Surrogate-model predictions

I4/mcm BaTe2(101) on F-43m AlP(100) | ML-predicted r²SCAN+rVV10 | work of separation 0.9 J/m²
MnPS3(001)/TbVO4(110) interface | ML-predicted r²SCAN+rVV10 | work of separation 0.4 J/m²
KMgH3(110)/Cu3NbSe4(110) interface | ML-predicted r²SCAN+rVV10 | work of separation 1 J/m²
Al(100)/Ba5Sb4(100) interface | ML-predicted r²SCAN+rVV10 (remark: this method failed a lab check: work of separation) | work of separation 1.2 J/m²
VRh3(100)/K2Pt(111) interface | ML-predicted r²SCAN+rVV10 (remark: this method failed a lab check: work of separation) | work of separation 2 J/m²
TaRu(110)/Ba2ZnN2(101) interface | ML-predicted r²SCAN+rVV10 (remark: this method failed a lab check: work of separation) | work of separation 2.3 J/m²
SrSn(010)/Ta2C(10-10) interface | ML-predicted r²SCAN+rVV10 | work of separation 2.2 J/m²
TiGa3(112)/LaRhO3(110) interface | ML-predicted r²SCAN+rVV10 (remark: this method failed a lab check: work of separation) | work of separation 2.8 J/m²
MgTiO3(0001)/RuTe2(111) interface | ML-predicted r²SCAN+rVV10 | work of separation 0.5 J/m²
Sb2Te(0001)/Nb5Ge3(211) interface | ML-predicted r²SCAN+rVV10 | work of separation 2.1 J/m²
Fe2B(001)/Ti5Se4(100) interface | ML-predicted r²SCAN+rVV10 | work of separation 2.1 J/m²
NaF(100)/ScAlN2(010) [wurtzite (10-10)] interface | ML-predicted r²SCAN+rVV10 | work of separation 1.1 J/m²